Estimated by a model fitted to DFT

Ho(0001) (P6_3/mmc) on a NdGa2(0001) (P6/mmm) substrate / ML-estimated r²SCAN+rVV10 / work of separation 2.85 J/m²
Pmmn TaNi3(100) on F-43m CdSe(111)A / ML-estimated r²SCAN+rVV10 (remark: this method failed a lab check: work of separation) / work of separation 1.57 J/m²
FeNi3(111) (Pm-3m) on a Ni3Se2(10-11) (R32) substrate / ML-estimated r²SCAN+rVV10 / work of separation 2.41 J/m²
W2C(010) (Pbcn) on a TiO2(110) (P4_2/mnm) substrate / ML-estimated r²SCAN+rVV10 (remark: this method failed a lab check: work of separation) / work of separation 2.23 J/m²
R-3 ZnPdF6(01-12) on P63/mmc LiO(11-20) / ML-estimated r²SCAN+rVV10 / work of separation 1.83 J/m²
FeSn(0001) (P6/mmm) on a TiW(111) (Fd-3m) [bcc (111)] substrate / ML-estimated r²SCAN+rVV10 / work of separation 4.13 J/m²
Na(110) (Im-3m) on an Al(100) (Fm-3m) substrate / ML-estimated r²SCAN+rVV10 / work of separation 1.07 J/m²
HfB12(110) (Fm-3m) on a Sr2SnS4(100) (Ama2) substrate / ML-estimated r²SCAN+rVV10 (remark: this method failed a lab check: work of separation) / work of separation 1.29 J/m²
MgAg(100) (Pm-3m) on a WB(001) (I4_1/amd) substrate / ML-estimated r²SCAN+rVV10 / work of separation 2.5 J/m²
FePd(101) (P4/mmm) on a MoS2(0001) (P6_3/mmc) substrate / ML-estimated r²SCAN+rVV10 (remark: this method failed a lab check: work of separation) / work of separation 1.23 J/m²
P6/mmm YB2(11-20) on Pm-3m ScAl3(100) / ML-estimated r²SCAN+rVV10 / work of separation 2.68 J/m²
Mo3Ga(111) (Pm-3n) on a BaZnOS(110) (Cmcm) substrate / ML-estimated r²SCAN+rVV10 (remark: this method failed a lab check: work of separation) / work of separation 2.79 J/m²
Co2Si(100) (Pnma) on a TeO2(110) (P4_12_12) substrate / ML-estimated r²SCAN+rVV10 (remark: this method failed a lab check: work of separation) / work of separation 1.94 J/m²
Ti2O(10-10) (P-3m1) on an Ag2SO4(001) (Fddd) substrate / ML-estimated r²SCAN+rVV10 (remark: this method failed a lab check: work of separation) / work of separation 3.41 J/m²
Au(100) (Fm-3m) on a SiS2(010) (Ibam) substrate / ML-estimated r²SCAN+rVV10 (remark: this method failed a lab check: work of separation) / work of separation 0.35 J/m²
Ta2B(101) (I4/mcm) on a Ta2AlC(0001) (P6_3/mmc) substrate / ML-estimated r²SCAN+rVV10 / work of separation 4.96 J/m²
P63/mmc Os(0001) on P63/mmc V2GaC(0001) / ML-estimated r²SCAN+rVV10 / work of separation 6.39 J/m²
LaCuOS(001) (P4/nmm) on a La4Ti3O12(10-14) (R-3) substrate / ML-estimated r²SCAN+rVV10 / work of separation 1.26 J/m²
ScB2(11-20) (P6/mmm) on a KErTe2(10-11) (R-3m) substrate / ML-estimated r²SCAN+rVV10 (remark: this method failed a lab check: work of separation) / work of separation 1.11 J/m²
I222 Ag2BaSnSe4(001) on P3121 GeO2(10-11) / ML-estimated r²SCAN+rVV10 / work of separation 0.92 J/m²
Pm-3n V3Si(100) on Fd-3m ScNi2(100) / ML-estimated r²SCAN+rVV10 / work of separation 4.82 J/m²
Mo(110) (Im-3m) on a Bi(0001) (R-3m) substrate / ML-estimated r²SCAN+rVV10 / work of separation 1.49 J/m²
Pd4Se(001) (P-42_1c) on a ZrTe3(001) (P2_1/m) substrate / ML-estimated r²SCAN+rVV10 / work of separation 1.67 J/m²
Sb2Te3(0001) (R-3m) on a GeS(001) (Pnma) substrate / ML-estimated r²SCAN+rVV10 / work of separation 0.23 J/m²